{"formula": "glassy cobalt-lanthanum-zirconium (63 at.% Co, 26 at.% La and 11 at.% Zr)", "xc": "ML-r²SCAN", "remark": "a learned potential made the glass", "density [g/cm³]": 7.4}
{"formula": "glassy cobalt-niobium-aluminum (58 at.% Co, 34 at.% Nb and 8 at.% Al)", "xc": "ML-r²SCAN", "remark": "a learned potential made the glass", "density [g/cm³]": 8.4}
{"formula": "Al30.2Si10.6O44.4N14.8 glass", "xc": "ML-r2SCAN+rVV10", "remark": "a learned potential made the glass", "density [g/cm³]": 3.0}
{"formula": "La17.8Ta8.7Ti8.4O65.2 glass", "xc": "ML-r2SCAN+rVV10", "remark": "a learned potential made the glass", "density [g/cm³]": 6.3}
{"formula": "glassy Mo3Y2", "xc": "ML-r²SCAN", "remark": "a learned potential made the glass", "density [g/cm³]": 7.0}
{"formula": "Ta17.6Ti7.8La6O68.6 glass", "xc": "ML-r2SCAN+rVV10", "remark": "a learned potential made the glass", "density [g/cm³]": 6.7}
{"formula": "germanium-antimony-selenium-sulfur glass (7 at.% Ge, 54 at.% Sb, 35 at.% Se and 4 at.% S)", "xc": "ML-r2SCAN+rVV10", "remark": "a learned potential made the glass", "density [g/cm³]": 5.5}
{"formula": "Zr/Ba-doped Ta2O5 glass (11 cation % Zr and 8 cation % Ba)", "xc": "ML-r2SCAN+rVV10", "remark": "a learned potential made the glass", "density [g/cm³]": 7.3}
{"formula": "Mg28.8Zr10.3Hf3.9O57.1 glass", "xc": "ML-r2SCAN+rVV10", "remark": "a learned potential made the glass", "density [g/cm³]": 4.6}
{"formula": "(Si0.96Hf0.04)O2 glass", "xc": "ML-r2SCAN+rVV10", "remark": "a learned potential made the glass", "density [g/cm³]": 2.4}
{"formula": "Ta21.3Zn17.4O42.9N18.4 glass", "xc": "ML-r2SCAN+rVV10", "remark": "a learned potential made the glass", "density [g/cm³]": 7.7}
{"formula": "glassy iron-zirconium-carbon (72 at.% Fe, 17 at.% Zr and 11 at.% C)", "xc": "ML-r²SCAN", "remark": "a learned potential made the glass", "density [g/cm³]": 7.3}
{"formula": "Al13.8Hf12.9Pb10Si5O42N16.3 glass", "xc": "ML-r2SCAN+rVV10", "remark": "a learned potential made the glass", "density [g/cm³]": 6.8}
{"formula": "amorphous Pt79W21 oxide", "xc": "ML-r2SCAN+rVV10", "remark": "a learned potential made the glass", "density [g/cm³]": 7.4}
{"formula": "amorphous Ga36Y34Sn18In12 oxide", "xc": "ML-r2SCAN+rVV10", "remark": "a learned potential made the glass", "density [g/cm³]": 5.7}
{"formula": "barium-selenium glass (31 at.% Ba and 69 at.% Se)", "xc": "ML-r2SCAN+rVV10", "remark": "a learned potential made the glass", "density [g/cm³]": 5.0}
{"formula": "glassy cobalt-molybdenum-tungsten (79 at.% Co, 11 at.% Mo and 10 at.% W)", "xc": "ML-r²SCAN", "remark": "a learned potential made the glass", "density [g/cm³]": 10.6}
{"formula": "glassy iron-niobium-cobalt (72 at.% Fe, 21 at.% Nb and 7 at.% Co)", "xc": "ML-r²SCAN", "remark": "a learned potential made the glass", "density [g/cm³]": 8.1}
{"formula": "La27.9Si6.6Al4.3O61.3 glass", "xc": "ML-r2SCAN+rVV10", "remark": "a learned potential made the glass", "density [g/cm³]": 5.5}
{"formula": "Zr28.3Mg11Sc3O29.5N28.3 glass", "xc": "ML-r2SCAN+rVV10", "remark": "a learned potential made the glass", "density [g/cm³]": 4.9}
{"formula": "tin-arsenic-selenium glass (13 at.% Sn, 23 at.% As and 64 at.% Se)", "xc": "ML-r2SCAN+rVV10", "remark": "a learned potential made the glass", "density [g/cm³]": 4.6}
{"formula": "Zr19.1Ti9Pb7.9O64 glass", "xc": "ML-r2SCAN+rVV10", "remark": "a learned potential made the glass", "density [g/cm³]": 5.8}
{"formula": "amorphous S63Co21B16 oxide", "xc": "ML-r2SCAN+rVV10", "remark": "a learned potential made the glass", "density [g/cm³]": 3.1}
{"formula": "amorphous Al67Ge33 oxide", "xc": "ML-r2SCAN+rVV10", "remark": "a learned potential made the glass", "density [g/cm³]": 3.7}